Estimates, from a fitted model

Columns: ML-estimated band gap [electronvolts]; ML-estimated volume per atom [Å³]; ML-estimated energy of formation [eV atom⁻¹]
Fe3S2NO11, 2.4 12.4 -1.45
MnSe1.9S0.1, 1.5 22 -0.60
Li6Sn2Se7, 2.2 24 -1.03
Ag0.3Na1.7NiW2O8, 2.8 12.1 -2.04
SrHB5O9, 6.4 9.7 -2.67
Cr0.92In0.08Br3, 1.6 27 -1.03
Mg0.1Hg0.9Se, 0.60 28 -0.33
LaBiSeO6, 3.6 14.3 -1.90
Ba4AlNbO8, 3.9 16.0 -3.22
RbLi2Sb, 1.4 29 -0.62
SrGe4CuO10, 3.2 13.2 -2.03
Cu1.8Na0.2CdSnS4, 1.4 21 -0.56
Co0.0919Zn0.8271Ga0.049S, 2.9 19.7 -0.96
Ge0.3Hg0.7Se, 1.3 26 -0.25
NaRh7O11, 1.2 10.6 -1.04
SnSe0.99Te0.01, 0.9 27 -0.44
GdFeTeSe2, 0.50 24 -1.12
FeCuSe1.8Te0.2, 0.18 21 -0.35
K4MgAl2SbAs3, 1.4 29 -0.66
Cs2NbCuTe4, 1.5 39 -0.76
Zn0.02Cd3.98GeS6Co0.005, 2.5 23 -0.68
SrLa2HgS5 [I4/mcm, tetragonal], 2.4 25 -1.98
Na2In2SnSe6, 2.2 29 -0.78
CGeO4, 6.1 12.7 -1.68
GaAs0.86P0.14, 1.6 22 -0.44
Ag6W10O33, 3.1 13.1 -1.81
RbSb3F10, 5.1 17.2 -2.52
Pb0.51Sr0.49S, 1.9 27 -1.45
Na2S2Zn, 3.6 21 -1.19
Tb6GaI10, 0.69 37 -1.47
CaEr2I8, 3.9 42 -1.62
CuSiAgSe2.9S0.1, 1.8 22 -0.37